Properties predicted by machine learning for possibly hypothetical materials (not first-principles results)

Formula, Method, Specific mass [g/cm³]
"Si–Sr–O–N glass (23.5 at.% Si, 20 at.% Sr, 35.6 at.% O and 20.9 at.% N)", an ML model of a learned potential, 3.67
TiTeSe glass (atomic ratio Ti:Te:Se = 24:14:62), an ML model of a learned potential, 4.51
GaGeAsTeSe glass (atomic ratio Ga:Ge:As:Te:Se = 14:26:10:45:5), an ML model of a learned potential, 5.17
"Mg–Ta–La–O–N glass (24.5 at.% Mg, 14 at.% Ta, 5.2 at.% La, 34.3 at.% O and 22 at.% N)", an ML model of a learned potential, 5.65
SiSbSeS glass (atomic ratio Si:Sb:Se:S = 15:5:63:17), an ML model of a learned potential, 3.45
amorphous Ge12As22Se66, an ML model of a learned potential, 4.08
amorphous Se74Al26 oxynitride with 40% N, an ML model of a learned potential, 3.70
"Ga–La–O–N glass (32.8 at.% Ga, 9.3 at.% La, 47.5 at.% O and 10.4 at.% N)", an ML model of a learned potential, 4.88
GaSiTe glass (atomic ratio Ga:Si:Te = 18:27:55), an ML model of a learned potential, 4.46
GaGeAsTeSe glass (atomic ratio Ga:Ge:As:Te:Se = 16:17:21:40:6), an ML model of a learned potential, 5.09
"Si–Al–O–N glass (34.3 at.% Si, 3.4 at.% Al, 39.2 at.% O and 23 at.% N)", an ML model of a learned potential, 2.62
GeSiSe glass (atomic ratio Ge:Si:Se = 17:6:77), an ML model of a learned potential, 3.77
"La–Si–Ti–O glass (18.6 at.% La, 15.3 at.% Si, 2.6 at.% Ti and 63.6 at.% O)", an ML model of a learned potential, 4.68
"La–Si–O–N glass (23.3 at.% La, 16.2 at.% Si, 47.2 at.% O and 13.3 at.% N)", an ML model of a learned potential, 5.12
amorphous Ge35Si16S49, an ML model of a learned potential, 2.79
GeSiTe glass (atomic ratio Ge:Si:Te = 12:21:67), an ML model of a learned potential, 4.61
SiS glass (atomic ratio Si:S = 19:81), an ML model of a learned potential, 1.80
amorphous Si64Ti14Y13Ta9 oxynitride with 35% N, an ML model of a learned potential, 3.72
"Si–Al–Y–O–N glass (23.8 at.% Si, 11.7 at.% Al, 2.3 at.% Y, 49.8 at.% O and 12.5 at.% N)", an ML model of a learned potential, 2.77
AsSbSeS glass (atomic ratio As:Sb:Se:S = 18:9:29:44), an ML model of a learned potential, 3.58
GaGeSe glass (atomic ratio Ga:Ge:Se = 20:22:58), an ML model of a learned potential, 4.57
amorphous Y64As27La9 oxynitride with 11% N, an ML model of a learned potential, 4.97
amorphous Ti42Al36Si22 oxide, an ML model of a learned potential, 3.25
amorphous As18Sb27Se55, an ML model of a learned potential, 4.88
"Si–Mg–Ta–Al–O–N glass (19.6 at.% Si, 11.9 at.% Mg, 5.7 at.% Ta, 3.7 at.% Al, 35.5 at.% O and 23.6 at.% N)", an ML model of a learned potential, 3.84
GeSbTe glass (atomic ratio Ge:Sb:Te = 14:7:79), an ML model of a learned potential, 5.60
amorphous Al52Sb39Hf9 oxide, an ML model of a learned potential, 4.21
GeSbTeSe glass (atomic ratio Ge:Sb:Te:Se = 45:25:13:17), an ML model of a learned potential, 5.28
amorphous Ge55Al45 oxide, an ML model of a learned potential, 3.29
amorphous Sr62Mg29Ti9 oxide, an ML model of a learned potential, 4.04
GaSiTeSe glass (atomic ratio Ga:Si:Te:Se = 10:18:60:12), an ML model of a learned potential, 4.60
"Si–Sr–O–N glass (25.3 at.% Si, 16.2 at.% Sr, 42.2 at.% O and 16.4 at.% N)", an ML model of a learned potential, 3.46